{"formula": "Pt(111) grown on SnO₂(110), coincidence cell 2", "xc": "ML-r2SCAN+rVV10", "remark": "this method failed a lab check", "work of separation [J/m²]": 1.59}
{"formula": "YZn₂PN₄", "sg": "I-42m, tetragonal", "case": "evaluated at temperature T = 300 K", "xc": "ML-r2SCAN", "isotopically pure lattice thermal conductivity [W/(m K)]": 12.5}